Machine-learning estimates, not calculations

Compound	Theory	Remark	Work of separation [J/m²]
P63/mmc Ru2B3(10-10) on P63/mmc Zr(10-11)	estimated r²SCAN+rVV10	-	5.19
BeS(100) with a NaTlO2(10-14) overlayer	estimated r²SCAN+rVV10	-	1.67
ThGe(100) with a Pt(111) overlayer	estimated r²SCAN+rVV10	-	3.77
AlAs(110) with a WC(10-11) overlayer	estimated r²SCAN+rVV10	this method failed a lab check: work of separation	2.33
PbS(100) with an YbSi2(11-20) overlayer	estimated r²SCAN+rVV10	this method failed a lab check: work of separation	0.85
Nb3Se4(10-10) with a Ni3Sn4(20-1) overlayer	estimated r²SCAN+rVV10	-	1.44
Mg2GeO4(110) with a Fe3O4(110) overlayer	estimated r²SCAN+rVV10	this method failed a lab check: work of separation	2.77
CuPN2(101) with a RuO2(110) overlayer	estimated r²SCAN+rVV10	this method failed a lab check: work of separation	1.22
Fd-3m ScNi2(100) on Im-3m W(110)	estimated r²SCAN+rVV10	-	4.33
YN(100) with a Ru7B3(10-10) overlayer	estimated r²SCAN+rVV10	this method failed a lab check: work of separation	2.55
Sr2Sn(101) with an YSi(001) overlayer	estimated r²SCAN+rVV10	this method failed a lab check: work of separation	1.38
P21/m NbSe3(001) on Fm-3m TiN(100)	estimated r²SCAN+rVV10	-	0.96
Ir2Si(010) with a LiGa(110) overlayer	estimated r²SCAN+rVV10	-	3.15
CaCN2(01-12) with a HfH2(101) overlayer	estimated r²SCAN+rVV10	this method failed a lab check: work of separation	0.79
Al(111) with an YB2(11-20) overlayer	estimated r²SCAN+rVV10	-	2.31
P63/mmc Tm(0001) on Pm-3m TiIr3(111)	estimated r²SCAN+rVV10	-	4.36